Surrogate-model predictions

At the ML-predicted r2SCAN+rVV10 level, a film of BeF₂ (101̄0) [P3₁21] on Al₄CO₄ (110) [Cmc2₁] shows an interfacial work of separation of 1.72 J m⁻². At the ML-predicted r2SCAN+rVV10 level, a film of HfSiS (001) [P4/nmm] on Co₂Si (100) [Pnma] shows an interfacial work of separation of 2.44 J m⁻². According to ML-predicted r2SCAN+rVV10, I-42d SiO2(001) on Immm K2PtS2(001) has an interfacial work of separation of 0.78 J m⁻². At the ML-predicted r2SCAN+rVV10 level, a film of Ti₃SiC₂ (101̄2) [P6₃/mmc] on VB (001) [Cmcm] shows an interfacial work of separation of 4.09 J m⁻². At the ML-predicted r2SCAN+rVV10 level, P63/mmc Mg(10-11) on Fm-3m La(100) shows an interfacial work of separation of 1.52 J m⁻². At the ML-predicted r2SCAN+rVV10 level, a film of Pb (100) [Fm3̄m] on CsAu (110) [Pm3̄m] (remark: this method failed a lab check: work of separation) shows an interfacial work of separation of 0.67 J m⁻². According to ML-predicted r2SCAN+rVV10, a film of Na (110) [Im3̄m] on CoGe (001) [C2/m] has an interfacial work of separation of 1.44 J m⁻². At the ML-predicted r2SCAN+rVV10 level, a film of TiAl (001) [P4/mmm] on MnAl (001) [P4/mmm] shows an interfacial work of separation of 5.01 J m⁻². According to ML-predicted r2SCAN+rVV10, a film of Zr₂InN (0001) [P6₃/mmc] on Ag₃PO₄ (110) [P4̄3n] (remark: this method failed a lab check: work of separation) has an interfacial work of separation of 3.45 J m⁻². At the ML-predicted r2SCAN+rVV10 level, Fm-3m TiN(100) on R-3c Ni3C(10-14) shows an interfacial work of separation of 2.85 J m⁻². According to ML-predicted r2SCAN+rVV10, a film of LaGa₂ (101̄1) [P6/mmm] on As (0001) [R3̄m] has an interfacial work of separation of 0.85 J m⁻². According to ML-predicted r2SCAN+rVV10, a film of Pd₇Se₂ (100) [P2₁/c] on Ta₂O₅ (100) [C2/c] (remark: this method failed a lab check: work of separation) has an interfacial work of separation of 0.84 J m⁻².